Machine-learning estimates, not calculations

When Al on Ga's site next to B on Ga's site in zinc-blende GaP is calculated with ML-estimated HSE06, the binding energy with the Fermi level at the conduction band's bottom is 0 eV. When the 1NN complex of one Na atom in place of a host Si atom with an extra O atom between lattice sites in α-quartz SiO2 (P3221) is calculated with ML-predicted HSE06, the stabilization energy of the pair in Na_Si(-3) + O_i(0) → Na_Si–O_i(-3) is 1.12 eV. We ran ML-HSE06 on the B_In-Ti_In complex in crystalline InGaZnO4, with Ga and Zn ordered in rows and found that its E_B (neutral) is 0.16 eV. We ran surrogate HSE06 on the Fe_Ti-Sn_Ti complex in rutile TiO2 and found that its reaction energy gain for Fe_Ti(+1) + Sn_Ti(0) → Fe_Ti–Sn_Ti(+1) is 0.01 eV. We ran surrogate HSE06 on As on N's site next to Cu on Ga's site in wurtzite GaN and found that its binding energy for As_N(+1) + Cu_Ga(0) + h⁺ → As_N–Cu_Ga(+2) is 1.89 eV. When a Cu interstitial paired with a H atom at an interstitial site in wurtzite ZnO is calculated with surrogate HSE06, the E_B (neutral) is -0.16 eV. We ran ML-predicted HSE06 on a Ta_Si substitution beside nitrogen at a silicon site in 4H-SiC and found that its energy lowering upon pairing, N_Si(+1) + Ta_Si(+1) → N_Si–Ta_Si(+2) is -0.06 eV. We ran ML-predicted HSE06 on As on O's site next to W on Hf's site in monoclinic HfO2 and found that its pair binding energy at total charge +5 is -0.67 eV. We ran surrogate HSE06 on a single Zr atom replacing Al immediately neighbouring one Na atom in place of a host Al atom in wurtzite AlN and found that its binding energy (positive if they attract) (Na_Al(0) + Zr_Al(+1) → Na_Al–Zr_Al(+1)) is 0.43 eV. We ran estimated HSE06 on the nearest-neighbour pair of a vacant O site and one Hf atom in place of a host Sn atom in rutile SnO2 and found that its defect-pair binding energy for Hf_Sn(0) + v_O(0) → Hf_Sn–v_O(0) is -0.3 eV. We ran surrogate hybrid DFT (HSE06) on a substitutional antimony impurity next to vanadium at an interstitial site in alpha-Ge and found that its binding energy (positive if they attract) (Sb_Ge(+1) + vanadium_i(0) → Sb_Ge–vanadium_i(+1)) is 0.16 eV. We ran ML-predicted HSE06 on molybdenum in place of one aluminum atom beside gallium substituting for oxygen in α-Al2O3 and found that its binding energy (positive if they attract) (Ga_O(-1) + Mo_Al(-1) → Ga_O–Mo_Al(-2)) is 1.89 eV. We ran estimated HSE06 on an O vacancy beside Y substituting for Sr in tetragonal SrTiO3 (I4/mcm) and found that its binding energy of the complex formed via Y_Sr(+1) + v_O(+2) → Y_Sr–v_O(+3) is -0.17 eV. We ran ML-estimated HSE06 on the In_Ga-Ni_i complex in zinc-blende GaAs and found that its binding energy (positive if they attract) (In_Ga(0) + Ni_i(+1) → In_Ga–Ni_i(+1)) is 0.05 eV. When substitutional Li on the In sublattice paired with interstitial H in bixbyite In2O3 is calculated with surrogate HSE06, the neutral binding energy is 2.79 eV. We ran surrogate HSE06 on Sn on the Ca sublattice and the Ta_Ca substitutional defect side by side in fluorite CaF2 and found that its defect-pair binding energy for Sn_Ca(0) + Ta_Ca(+1) → Sn_Ca–Ta_Ca(+1) is 0.58 eV.